Estimated by a model fitted to DFT

Task: estimate the ML-HSE06 result for a nearest-neighbor pair of Ca at a Zr site and Be substituting for Zr in ZrSiO4 (space group I41/amd).
Answer: energy lowering upon pairing, Be_Zr(-2) + Ca_Zr(-2) → Be_Zr–Ca_Zr(-4) -0.92 eV

Task: estimate the surrogate HSE06 result for Al substituting for Hf as a nearest neighbour of Se at a site normally held by O in monoclinic HfO2 (space group P21/c).
Answer: binding energy for all-neutral constituents 2.46 eV

Task: estimate the ML-estimated HSE06 result for fluorine on the carbon site paired with a zinc atom occupying a carbon site in 4H-SiC.
Answer: binding energy (positive if they attract) (F_C(+1) + Zn_C(0) → F_C–Zn_C(+1)) 2.93 eV

Q: What does ML-predicted HSE06 give for one Y atom in place of a host B atom and the Fe_i defect on neighbouring sites in cubic BAs (space group F-43m)?
A: The binding energy of the pair in charge state +1 is 0.36 eV.

Task: estimate the ML-HSE06 result for the N_S substitutional defect and the C_Mo substitutional defect side by side in 2H-MoS2 (space group P63/mmc).
Answer: binding energy (positive if they attract) (C_Mo(0) + N_S(-1) → C_Mo–N_S(-1)) 0.29 eV

Task: estimate the surrogate HSE06 result for a nearest-neighbor pair of a Li atom at an interstitial site and a V_Zn vacancy in wurtzite ZnO (space group P63mc).
Answer: binding energy of the +1 complex 1.16 eV

Q: What does ML-HSE06 give for the Be_Si-H_i complex in α-quartz SiO2?
A: The fixed-charge binding energy (q = -1) is 3.97 eV.

Task: estimate the ML-HSE06 result for Sc in place of one Ge atom paired with an Y atom occupying a Ge site in alpha-quartz GeO2 (space group P3121).
Answer: charge-conserving binding energy for Sc_Ge(0) + Y_Ge(+1) → Sc_Ge–Y_Ge(+1) 1.66 eV

Task: estimate the ML-estimated HSE06 result for Al on the Hf sublattice adjacent to Be on the Zr sublattice in HfZrO4 (space group Pc) (an ordered alloy).
Answer: charge-neutral pair binding energy 1.29 eV

Q: What does estimated HSE06 give for the F-on-N substitution and the As-on-Ga substitution on neighbouring sites in wurtzite GaN?
A: The association energy for As_Ga(+2) + F_N(+2) → As_Ga–F_N(+4) is -2.19 eV.

Task: estimate the surrogate HSE06 result for the Ca_Ga-Se_As complex in zinc-blende GaAs (space group F-43m).
Answer: binding energy, neutral complex from neutral partners 2.01 eV

Task: estimate the ML-HSE06 result for a nearest-neighbor pair of Te replacing a N atom and Li on the Al site in wurtzite AlN.
Answer: binding energy with pair and constituents neutral 6.93 eV

Task: estimate the surrogate HSE06 result for a complex of substitutional B on the Ti site and substitutional Al on the Ti site at nearest-neighbour separation in rutile TiO2.
Answer: binding energy (positive if they attract) (between neutral defects) 0.71 eV

Task: estimate the ML-estimated HSE06 result for a nitrogen atom at an interstitial site beside boron in place of one carbon atom in diamond (C).
Answer: complex binding energy for total charge -2 -0.93 eV

Task: estimate the ML-HSE06 result for substitutional W on the Ti sublattice paired with a vacancy on the O site in tetragonal SrTiO3 (space group I4/mcm).
Answer: binding energy (positive if they attract) (W_Ti(+1) + v_O(+2) → W_Ti–v_O(+3)) -0.05 eV

Task: estimate the ML-HSE06 result for a single As vacancy as a nearest neighbour of the Cd_In substitutional defect in In0.5Ga0.5As, with In and Ga in alternate (001) planes (the real alloy is mostly random).
Answer: binding energy (positive if they attract) (between neutral defects) 1.26 eV

Q: What does surrogate HSE06 give for a complex of Nb occupying one In site and substitutional Si on the O site at nearest-neighbour separation in bixbyite In2O3 (space group Ia-3)?
A: The pair binding energy at total charge +2 is 0.69 eV.

Q: What does estimated HSE06 give for F on P's site next to Y on Ga's site in zinc-blende GaP?
A: The binding energy for F_P(+2) + Y_Ga(0) → F_P–Y_Ga(+2) is 0.91 eV.

Q: What does estimated HSE06 give for the nearest-neighbour configuration of the Cu_i defect and Fe substituting for Al in α-Al2O3 (space group R-3c)?
A: The energy released by the reaction Fe_Al(-1) + Cu_i(+1) → Fe_Al–Cu_i(0) is 1.12 eV.

Q: What does ML-predicted HSE06 give for W occupying one Zr site next to one Al atom in place of a host Zr atom in monoclinic ZrO2 (space group P21/c)?
A: The binding energy (positive if they attract) (Al_Zr(-1) + W_Zr(+2) → Al_Zr–W_Zr(+1)) is 0.74 eV.

Q: What does ML-HSE06 give for interstitial Na beside a Hf_Be substitution in wurtzite BeO (space group P63mc)?
A: The binding energy of the pair in charge state -3 is 1.51 eV.

Q: What does surrogate HSE06 give for Mo on Cd's site next to a vacancy of Te in cubic CdTe?
A: The binding energy (positive if they attract) (between neutral defects) is 0.47 eV.

Task: estimate the ML-HSE06 result for the Te_Ge substitutional defect immediately neighbouring substitutional Zn on the Ge site in Ge-I.
Answer: charge-conserving binding energy for Te_Ge(+2) + Zn_Ge(-2) → Te_Ge–Zn_Ge(0) 1.45 eV

Task: estimate the surrogate HSE06 result for the nearest-neighbour pair of S on the Ge sublattice and substitutional Sc on the Ge site in zinc-blende SiGe (space group F-43m) (an ordered alloy).
Answer: binding energy (positive if they attract) (S_Ge(+2) + Sc_Ge(-1) → S_Ge–Sc_Ge(+1)) 0.84 eV